| formula | space group | case | theory | remark | result |
|---|---|---|---|---|---|
| InxGa1−xAs (x = 0.125)/In0.625Al0.125Ga0.25As0.375P0.625 grown on GaAs(001) | - | - | ML-HSE06 + SOC | this method failed a lab check | valence band offset of the first layer with respect to the second layer 0.3 eV |
| Ni4Ge3Te5(100) | No. 4 | - | an ML model of the study of adsorption in HSE06+D4 (starting from r2SCAN's structures) | - | S adsorption energy (HSE06+D4) -0.1 eV |
| C2H20BeN6O12S2 | No. 2 | - | ML-r2SCAN+rVV10 | - | hole eff. mass 16 m_0 |
| Sc4In2Ge3O12 | P1 | temperature: 300 | ML-r2SCAN+rVV10 | - | average lattice thermal conductivity κL at 300 K without isotope scattering (Boltzmann transport equation, r2SCAN) 4 W/m·K |
| Ni2Sc3Si3 | No. 63 | scandium diffusing interstitially, path: the easiest | ML-r2SCAN on a learned potential's paths | - | barrier height for migration 0.8 eV |
| amorphous Si72La16Fe12 oxynitride with 23% N | - | - | ML-r2SCAN with HSE06's shift | a learned potential made the glass; this method failed a lab check | predicted optical band gap (Tauc) 4.6 eV |
| Be2Ge2As3P | C2 | S on As's site | an ML model of the study of a defect (r2SCAN, against HSE06's band edges) | further charges may be stable | mid-gap defect formation energy in the most favourable chemical-potential limit 1.6 eV |
| GaSm3S6 | No. 36 | migration of the gallium vacancy, ion charge: 3, path: the easiest | ML-HSE06 on a learned potential's paths | - | barrier height for migration 1.3 eV |
| Ra(P3)Se | P4/nmm | - | ML-hybrid DFT (HSE06) | without LO-TO splitting | highest-frequency Γ mode without LO–TO splitting 506 cm^-1 |
| amorphous SiO2/HfO2 with an oxide layer of 50% Ac and 50% Ce, at 3.6×10¹⁴ cations/cm² | - | - | ML-DFT (r2SCAN) | a learned potential made the glass; this method failed a lab check; the HfO2 is largely crystalline | threshold-voltage change (ΔVTH) -0.54 V |
| HfMnSe3 | No. 40 | - | ML-r2SCAN+rVV10 | - | conduction-band effective mass 0.7 m_0 |
| ThFr2Se3 | No. 12 | - | ML-r2SCAN and r2SCAN+rVV10 | - | static dielectric constant 11 |